# Predictions of a model fitted to DFT for possibly hypothetical materials (not first-principles results)

Q: What does ML-r2SCAN+rVV10 with HSE06 band edges give for Fe replacing Cd (FeCd) in CdCsRbSe4Si (C2/c, monoclinic) (remark: further charges may be stable)?
A: The ε(+/0) − Ev is 0.77 eV.

Q: What does ML-r2SCAN with HSE06 band edges give for Cl replacing O (ClO) in ordered Cd0.2Zn0.8O (I-4m2, tetragonal) (remark: further charges may be stable)?
A: The ε(+/0) − Ev is 1.85 eV.

Q: What does ML-r2SCAN with HSE06 band edges give for Si replacing Ga (SiGa) in ordered Ga1.5Al0.5O3 (R-3, rhombohedral) (remark: further charges may be stable)?
A: The ε(+/0) − Ev is 5.30 eV.

Task: estimate the ML-DD-RSH-CAM result for Nb replacing Si (NbSi) in dicalcium silicide (Pnma, orthorhombic) (remark: further charges may be stable).
Answer: ε(+/0) − Ev 0.26 eV

Q: What does ML-r2SCAN with HSE06 band edges give for an O vacancy (VO) in B2Be2O5 (C2, monoclinic) (remark: further charges may be stable)?
A: The ε(+/0) − Ev is 3.85 eV.

Q: What does ML-HSE06 give for interstitial H in AgZn2GaO4 (I-42m) (remark: further charges may be stable)?
A: The ε(+/0) − Ev is 1.62 eV.

Q: What does ML-r2SCAN with HSE06 band edges give for F replacing O (FO) in AgNb3O8 (P21/c, monoclinic) (remark: further charges may be stable)?
A: The ε(+/0) − Ev is 2.67 eV.

Q: What does ML-HSE06 give for a P-on-Cd antisite (PCd) in cadmium tin phosphide (I-42d, tetragonal) (remark: further charges may be stable)?
A: The ε(+/0) − Ev is 1.05 eV.